Task: estimate the ML-r²SCAN and HSE06 result for copper scandium gallium oxide (CuSc$_{2}$GaO$_{6}$) (Ibca, No. 73).
Answer: static k value 17

Q: What does ML-HSE06 give for CsDyZnTe3 (Cmcm) (remark: 4f levels left out)?
A: The predicted energy band gap is 2.1 eV.

Task: estimate the ML-HSE06+SOC result for Si/Si$_{0.6875}$Ge$_{0.28125}$In$_{0.03125}$, coherently strained to (001)-oriented Si$_{0.71875}$Ge$_{0.28125}$ (remark: this method failed a lab check).
Answer: band offset VBM(Si) − VBM(Si$_{0.6875}$Ge$_{0.28125}$In$_{0.03125}$) -0.2 eV

Q: What does ML-r²SCAN+rVV10 with HSE06 band edges give for F-43m CdSe(100) on Pnnm RuP2(101)?
A: The band offset VBM(CdSe) − VBM(RuP$_{2}$) is -0.7 eV.

Q: What does ML-HSE06 give for a V$_{Hf}$ center in Ge1 Hf3 O8 (I$\bar{4}$2m, No. 121) (remark: further charges may be stable)?
A: The charge-state transition level (0/1+) referenced to the VBM is 1.5 eV.

Task: estimate the ML-r²SCAN+rVV10 result for a-(In$_{2}$O$_{3}$)$_{0.437}$(SnO$_{2}$)$_{0.519}$(Ga$_{2}$O$_{3}$)$_{0.044}$ (remark: a learned potential made the glass).
Answer: mass density 6.7 g/cc

Q: What does ML-r²SCAN+rVV10 with HSE06 band edges give for the Fd$\bar{3}$m MgAl$_{2}$O$_{4}$ (110)/Fd$\bar{3}$m Ge (110) interface, lattice match 2?
A: The band offset VBM(MgAl$_{2}$O$_{4}$) − VBM(Ge) is -4.5 eV.

Task: estimate the ML-r²SCAN with hybrid band edges result for the GaN/Hf$_{0.8}$Mg$_{0.2}$O$_{1.8}$ interface (remark: a learned potential made the glass; this method failed a lab check).
Answer: conduction-edge offset (barrier for electrons) 1.9 eV

Q: What does ML-r²SCAN+U give for Al1 B3 Ga1 O12 Tm3 (P2/c, No. 13)?
A: The K$_{0}$ is 206 GPa.

Q: What does ML-r²SCAN+rVV10 with HSE06 band edges give for a P$\bar{3}$m1 Sc$_{2}$C (0001)/R3m MoS$_{2}$ (0001) stack (remark: this method failed a lab check)?
A: The electron barrier height is 0.6 eV.

Task: estimate the ML-r²SCAN+rVV10 and HSE06 result for C$_{6}$H$_{12}$MnN$_{8}$O$_{2}$ (C2/c, No. 15).
Answer: static k value 4.3

Q: What does an ML model of a dielectric-dependent hybrid+SOC give for Ba0.5Pb0.5HfO3/Ba0.5Ca0.5HfO3 on LaLuO3(001) (remark: this method failed a lab check)?
A: The band offset VBM(Ba$_{0.5}$Pb$_{0.5}$HfO$_{3}$) − VBM(Ba$_{0.5}$Ca$_{0.5}$HfO$_{3}$) is 0.8 eV.

Q: What does ML-r²SCAN+rVV10 give for Fe1 Ge1 K2 Te4 (I$\bar{4}$2m, No. 121) (temperature: 300)?
A: The mean κ$_{lat}$ at 300 K with no phonon–isotope scattering (r2SCAN phonon BTE) is 1.0 W/(m K).

Q: What does ML-DD-RSH-CAM give for a Vac$_{O}$ center in Ca1 O8 Ru1 V2 (C2/m, No. 12) (remark: further charges may be stable)?
A: The charge-state transition level (0/1+) referenced to the VBM is 2.9 eV.

Task: estimate the ML-r2SCAN result for O14 Sr5 Te3 (Cmce, No. 64) (remark: without LO-TO splitting).
Answer: maximum zone-center phonon frequency (no LO-TO splitting) 819 cm^-1

Task: estimate the ML-r2SCAN result for a (10$\bar{1}$0) slab of Ac-Hg-Tl compound AcHgTl (P6$_{3}$/mmc, No. 194).
Answer: surface energy 0.8 J m⁻²